Learned estimates of DFT results for possibly hypothetical materials.

## Sr3Ga10TiO20 (C2/m)
ML-r²SCAN results
remark: without LO-TO splitting
top optical phonon: 833 cm-1

## lanthanum sulfide chloride (No. 154)
ML-r²SCAN+rVV10 results
remark: without LO-TO splitting
top optical phonon: 302 cm-1

## La3SmC2O10 (C222)
ML-r²SCAN results
remark: without LO-TO splitting
top optical phonon: 1507 cm-1

## In₆Cd₃Zn₄Se₇S₉ (No. 1)
ML-r²SCAN+rVV10 results
remark: without LO-TO splitting
top optical phonon: 323 cm-1